Surrogate-model predictions

With surrogate r2SCAN+rVV10, we obtain for the Tm(0001)/TbZn(110) interface a W_sep of 2.41 J/m2.
With surrogate r2SCAN+rVV10, we obtain for the TaO2(110)/Cr(110) interface a W_sep of 2.56 J/m2.
Calculations on the Ta(100)/ThSe2(100) interface with surrogate r2SCAN+rVV10 (remark: this method failed a lab check: work of separation) yield a W_sep of 1.98 J/m2.
With surrogate r2SCAN+rVV10, we obtain for the TaNi3(010)/MnBi(10-10) interface a W_sep of 2.94 J/m2.
Calculations on the In(110)/Ag2SiO3(001) interface with surrogate r2SCAN+rVV10 (remark: this method failed a lab check: work of separation) yield a W_sep of 1.67 J/m2.
With surrogate r2SCAN+rVV10, we obtain for a film of Nb(110) on ZrSiO4(101) (remark: this method failed a lab check: a work of adhesion's change between two substrates) a W_sep of 1.79 J/m2.
Calculations on the Co2MnSi(111)/hexagonal NbN(10-10) interface with surrogate r2SCAN+rVV10 yield a W_sep of 3.09 J/m2.
With surrogate r2SCAN+rVV10, we obtain for Pm-3m YPd3(111) on Fm-3m CoSi2(111) a W_sep of 3.11 J/m2.
With surrogate r2SCAN+rVV10, we obtain for the Mo2N(001)/RuP2(101) interface (remark: this method failed a lab check: work of separation) a W_sep of 3.09 J/m2.
With surrogate r2SCAN+rVV10, we obtain for the Cu3Sn(001)/ScSe(100) interface a W_sep of 1.14 J/m2.
Calculations on I4/mmm Pt2Si(112) on Cmcm TiSi2(001) with surrogate r2SCAN+rVV10 yield a W_sep of 2.84 J/m2.
With surrogate r2SCAN+rVV10, we obtain for the TiH2(101)/Mo5Si3(101) interface a W_sep of 3.04 J/m2.
Calculations on the Cr3C2(001)/LiCoO2(10-14) interface with surrogate r2SCAN+rVV10 (remark: this method failed a lab check: work of separation) yield a W_sep of 3.51 J/m2.
With surrogate r2SCAN+rVV10, we obtain for P4/nmm TmOI(001) on F-43m CdTe(110) a W_sep of 0.18 J/m2.
With surrogate r2SCAN+rVV10, we obtain for the Tm(0001)/Nb2GaC(0001) interface a W_sep of 3.62 J/m2.
Calculations on the TaSi2(10-11)/CoSn(0001) interface with surrogate r2SCAN+rVV10 yield a W_sep of 4.1 J/m2.
Calculations on the PrCd(100)/RuS2(100) interface with surrogate r2SCAN+rVV10 (remark: this method failed a lab check: work of separation) yield a W_sep of 3.55 J/m2.
With surrogate r2SCAN+rVV10, we obtain for the β-W(100)/NdPdBi(100) interface (remark: this method failed a lab check: work of separation) a W_sep of 3.21 J/m2.
With surrogate r2SCAN+rVV10, we obtain for the NdMg2(110)/cubic CsPbBr3(110) interface (remark: this method failed a lab check: work of separation) a W_sep of 1.38 J/m2.
With surrogate r2SCAN+rVV10, we obtain for the Ta2GaC(0001)/LaNi2(111) interface a W_sep of 3.4 J/m2.
Calculations on the As(0001)/Sb2Te2Se(0001) interface with surrogate r2SCAN+rVV10 (remark: this method failed a lab check: work of separation) yield a W_sep of 0.26 J/m2.
With surrogate r2SCAN+rVV10, we obtain for the TbMg(110)/Cr3C2(001) interface a W_sep of 3.32 J/m2.
Calculations on the hexagonal CdSe(11-20)/SrMoO4(112) interface with surrogate r2SCAN+rVV10 yield a W_sep of 0.51 J/m2.
Calculations on the Ti5Si3(10-10)/Nb3Ge(100) interface with surrogate r2SCAN+rVV10 yield a W_sep of 3.96 J/m2.
Calculations on Os(0001) on Ti-ended Ti2SC(0001) (211 MAX structure) with surrogate r2SCAN+rVV10 (remark: this method has passed no lab check, and failed one on pairs that react) yield a W_sep of 5.65 J/m2.
With surrogate r2SCAN+rVV10, we obtain for the cubic La2O3(110)/LaScO3(100) interface a W_sep of 1.63 J/m2.
With surrogate r2SCAN+rVV10, we obtain for the AlPO4(10-10)/CaMoO4(101) interface a W_sep of 0.89 J/m2.
With surrogate r2SCAN+rVV10, we obtain for the ScAl3(100)/KCl(100) interface (remark: this method failed a lab check: work of separation) a W_sep of 0.24 J/m2.
Calculations on I4/mcm CuAl2(110) on F-43m NiMnSb(100) with surrogate r2SCAN+rVV10 yield a W_sep of 2.97 J/m2.
With surrogate r2SCAN+rVV10, we obtain for P63/mmc WB2(0001) on Fm-3m ThP(100) a W_sep of 3.11 J/m2.
With surrogate r2SCAN+rVV10, we obtain for the Bi2Ru2O7(100)/Ba2ZrS4(001) interface (remark: this method failed a lab check: work of separation) a W_sep of 1.2 J/m2.
With surrogate r2SCAN+rVV10, we obtain for P4/mbm YB4(100) on P63/mmc WB2(0001) a W_sep of 3.25 J/m2.